Predictions of a model fitted to DFT for materials that may not exist (not first-principles results).

The (001) surface plane of potassium silver scandium selenide (KAgSc₂Se₄) (Cmcm) was studied in ML-r2SCAN+rVV10, where its γ_surf equals 0.58 J/m2.